Approximate values: calculated results with some random noise added.

If you need the binding energy (positive if they attract) (P_Si(+1) + P_Si(+1) → P_Si–P_Si(+2)) for P incorporated on the Si sublattice paired with P incorporated on the Si sublattice (PSi–PSi) in zinc blende silicon carbide, approximate HSE06 hybrid DFT gives about -0.45 eV.
The approximate r2SCAN meta-GGA functional places the binding energy (positive if they attract) (N_O(+4) + Zr_La(+1) → N_O–Zr_La(+5)) for Zr incorporated on the La sublattice paired with N incorporated on the O sublattice (ZrLa–NO) in A-lanthanum oxide (remark: the host may rearrange around N_O–Zr_La(+5); N_O–Zr_La(+5) may not be converged; N_O(+4) may not be converged) at 0.80 eV.
Result for tetragonal Na3PaF8 (001) on orthorhombic MoO3 (100), approximate r²SCAN+rVV10 with HSE06 band edges level, conduction offset (film less substrate): about 5.10 eV.
For reference, the approximate r²SCAN+rVV10 work of separation for ε-Cu15Si4 (110) covered by rhombohedral Bi (01-12) is 1.8 J/m².
With exchange and correlation described by approximate r²SCAN (VASP, relaxed, force limit: 0.01), the segregation energy from the bulk for the As impurity occupying Si site 8 in the amorphous Ti0.50Si0.50 contact film on Si (sample 1, neighbouring atoms: 7 Ti and 1 Si) is -1.2 eV.
In the approximate r2SCAN meta-GGA description of a substitutional B impurity paired with a substitutional As impurity (BC–AsC) in C (carbon) (#227), the lowest energy found relative to the nearest pair (charge 0, 2.95 Å apart) is about 0.14 eV.
The short answer is that the approximate PBE0 transition level above valence band (-1/-2) for a missing O atom paired with Ga incorporated on the Al sublattice (VO–GaAl) in θ-alumina (#12) is about 6.6 eV.
Within the approximate dielectric-dependent hybrid + SOC approximation, the hole barrier from the first layer into the second for β-AlIn0.25Ga0.75O3/β-Al0.25In0.25Ga1.5O3 on β-Ga2O3(−201) (remark: this method failed a lab check: barrier for holes) takes the value about -0.2 eV.
Approximate HSE06 hybrid DFT energy relative to the main interface site (as an interstitial, in the interior of Si) for the hydrogen interstitial defect at the interface formed by Si0.5Ge0.5 on the (110) face of silicon (1.19×10¹⁴ per cm²) (remark: the alloy is an ordered stand-in): 0.01 eV.
In this work, the binding energy (positive if they attract) (Ga_As(-2) + O_As(+1) → Ga_As–O_As(-1)) for O incorporated on the As sublattice paired with Ga on the As site (OAs–GaAs) in GaAs (gallium arsenide) at the approximate r2SCAN meta-GGA level is about 0.99 eV.
Entry for O incorporated on the N sublattice paired with In incorporated on the Ga sublattice (ON–InGa) in GaN (gallium nitride): approximate r2SCAN meta-GGA lowest energy found relative to the nearest pair (charge +1, 3.23 Å apart) = 0.24 eV.
Approximate HSE06 hybrid DFT | Mg on C's site next to interstitial C in C (Fd-3m) (remark: Mg_C–C_i(+2) has rearranged away from the named sites) | binding energy (positive if they attract) (Mg_C(+1) + C_i(+1) → Mg_C–C_i(+2)) | 7.8 eV
As for a missing O atom paired with La incorporated on the Zr sublattice (VO–LaZr) in monoclinic zirconia (#14), the transition level above valence band (0/-1) with approximate HSE06 hybrid DFT comes out at about 4.61 eV.
The approximate HSE06 hybrid DFT number for the binding energy (positive if they attract) (between neutral defects) of interstitial H paired with N incorporated on the O sublattice (H_i–N_O) in α-tin monoxide (#129) is about 1.47 eV.
Within the approximate HSE06 hybrid DFT approximation, the binding energy (positive if they attract) (between neutral defects) for Si incorporated on the Hf sublattice paired with F incorporated on the O sublattice (SiHf–FO) in m-hafnium oxide takes the value about 1.0 eV.
